According to ML-r2SCAN+rVV10, the Ir(001)/NiSi2(111) interface (remark: this method failed a lab check) has a Young's contact angle of 68 degrees.
At the ML-r2SCAN+rVV10 level, the Sb(0001)/YVO4(100) interface (remark: this method failed a lab check) shows a Young's contact angle of 87 degrees.